Surrogate-model predictions

Within ML-estimated r²SCAN+rVV10, Fm3̄m TaC (100)/P4/nmm Ba₂OTe (001) (remark: this method failed a lab check: work of separation) is found to have a work per unit area to separate the interface into two free surfaces of 0.63 J/m2.
Within ML-estimated r²SCAN+rVV10, Pm-3m Cu3Au(111) on P-3m1 CaZn2P2(0001) (remark: this method failed a lab check: work of separation) is found to have a work per unit area to separate the interface into two free surfaces of 1.5 J/m2.
Pm-3m TbZn(110) on F-43m TiNiSn(110) was studied in ML-estimated r²SCAN+rVV10 (remark: this method failed a lab check: work of separation), where its work per unit area to separate the interface into two free surfaces equals 2.76 J/m2.
C2/m NbTe₂ (101̄)/Immm Nb₃B₄ (001) was studied in ML-estimated r²SCAN+rVV10, where its work per unit area to separate the interface into two free surfaces equals 1.94 J/m2.
Within ML-estimated r²SCAN+rVV10, Im3̄m Na (110)/Pm3̄m MgPd (100) is found to have a work per unit area to separate the interface into two free surfaces of 1.76 J/m2.
Within ML-estimated r²SCAN+rVV10, P6₃/mmc Ti (0001)/I4/m Ti₄O₅ (100) is found to have a work per unit area to separate the interface into two free surfaces of 3.61 J/m2.
I4₁/amd BaCu₂O₂ (001)/Pm3̄m SrZrO₃ (100) was studied in ML-estimated r²SCAN+rVV10, where its work per unit area to separate the interface into two free surfaces equals 2.36 J/m2.
Pm3̄m YbHg (110)/Fm3̄m Pd (110) was studied in ML-estimated r²SCAN+rVV10, where its work per unit area to separate the interface into two free surfaces equals 3.51 J/m2.
Pm-3m LaPb3(110) on R-3c Al2O3(01-12) was studied in ML-estimated r²SCAN+rVV10 (remark: this method failed a lab check: work of separation), where its work per unit area to separate the interface into two free surfaces equals 0.87 J/m2.
Within ML-estimated r²SCAN+rVV10, Pm-3m NdCd(100) on Pm-3m LaPb3(100) is found to have a work per unit area to separate the interface into two free surfaces of 1.94 J/m2.
Within ML-estimated r²SCAN+rVV10, Pnma HfSi (210)/Cmcm InBr (010) (remark: this method failed a lab check: work of separation) is found to have a work per unit area to separate the interface into two free surfaces of 0.7 J/m2.
I4/mmm In(110) on Fm-3m ThN(100) was studied in ML-estimated r²SCAN+rVV10, where its work per unit area to separate the interface into two free surfaces equals 1.49 J/m2.
Pm3̄m HoMg (110)/F4̄3m AlSb (110) was studied in ML-estimated r²SCAN+rVV10 (remark: this method failed a lab check: work of separation), where its work per unit area to separate the interface into two free surfaces equals 1.74 J/m2.
Within ML-estimated r²SCAN+rVV10, Pm3̄m HoRh (100)/P6/mmm LaGa₂ (101̄2) is found to have a work per unit area to separate the interface into two free surfaces of 3.35 J/m2.
Within ML-estimated r²SCAN+rVV10, P2₁3 RuGe (100)/R3̄c AlF₃ (011̄2) is found to have a work per unit area to separate the interface into two free surfaces of 0.61 J/m2.
Within ML-estimated r²SCAN+rVV10, P3̄m1 MgBr₂ (0001)/C2/m Ga₂O₃ (100) is found to have a work per unit area to separate the interface into two free surfaces of 0.23 J/m2.
Within ML-estimated r²SCAN+rVV10, P4/mcc NbTe₄ (100)/Cmcm SrSn (001) is found to have a work per unit area to separate the interface into two free surfaces of 1.07 J/m2.
Within ML-estimated r²SCAN+rVV10, P6₂22 NbSi₂ (101̄1)/Cmcm TiSi₂ (010) is found to have a work per unit area to separate the interface into two free surfaces of 3.6 J/m2.
Pnma TiB (001)/P4̄m2 AlInAs₂ (001) [zincblende (100)] was studied in ML-estimated r²SCAN+rVV10 (remark: this method failed a lab check: work of separation), where its work per unit area to separate the interface into two free surfaces equals 2.65 J/m2.
Within ML-estimated r²SCAN+rVV10, P63/mmc Re(10-11) on Fm-3m MgS(100) (remark: this method failed a lab check: work of separation) is found to have a work per unit area to separate the interface into two free surfaces of 1.44 J/m2.
Within ML-estimated r²SCAN+rVV10, Fm3̄m Co₂FeSi (110)/P4₂/mnm MnF₂ (110) (remark: this method failed a lab check: work of separation) is found to have a work per unit area to separate the interface into two free surfaces of 0.89 J/m2.
Within ML-estimated r²SCAN+rVV10, C2/m CoGe (100)/P6̄m2 NbN (101̄0) is found to have a work per unit area to separate the interface into two free surfaces of 1.93 J/m2.
Within ML-estimated r²SCAN+rVV10, P2₁2₁2₁ Ag₂GeO₃ (010)/P2₁ Te₂O₅ (001) is found to have a work per unit area to separate the interface into two free surfaces of 1.11 J/m2.
I4/mcm CuAl₂ (101)/Im3̄m Ra (100) was studied in ML-estimated r²SCAN+rVV10, where its work per unit area to separate the interface into two free surfaces equals 1.4 J/m2.